# Approximate values from a learned model for real and hypothetical materials (not first-principles results)

With ML-r2SCAN meta-GGA, we obtain for In8Ga2Ag6PtAu16 [C2/m] a sunlight absorbed by an opaque piece of 21 %. Calculations on ScPt6Ag [P4/mmm] with ML-r2SCAN meta-GGA yield a permittivity at 633 nm (ε2) of 25. Calculations on Ba3MnV2O9 [P63mc] (absolute temperature 300 K) with ML-r2SCAN+U yield an isochoric heat capacity of 2.3 MJ/(m³ K). With ML-r2SCAN+rVV10, we obtain for CsAsN2 [C2/c] a cohesive energy of 3.6 eV/atom. With ML-r2SCAN shifted to the HSE06 gap, we obtain for Sr2Cu2CdO2Se2 [I4/mmm] a birefringence at 589 nm of 0.09. With ML-r2SCAN meta-GGA, we obtain for HfGe7 [Im-3m] an absorption of a small sphere in water (700 to 1350 nm) of 2.8 μm²/μm³. Calculations on NdHo2AlCl2O5 [R3m] with ML-r2SCAN meta-GGA yield a strongest infrared line of 429 cm-1. With ML-r2SCAN meta-GGA, we obtain for BaPt2TaSn [R-3m] a daylight through a 10 nm film of 26 %. Calculations on Ca2Eu2CuTi3O12 [P4/mmm] with ML-r2SCAN shifted to the HSE06 gap yield a refractive index at 589 nm (along c) of 2.4. Calculations on La12Y3Sc [P4/mmm] with ML-r2SCAN meta-GGA yield an interband ε2 (1.5 eV) of 33. With ML-r2SCAN meta-GGA, we obtain for Bi2MgMnS4Cl2 [C2/m] a predicted band gap with spin-orbit coupling of 1.3 eV. Calculations on CaTlAgPbBr6 [Cm] with ML-r2SCAN+rVV10 yield a distance to the next conduction band of 0.3 eV.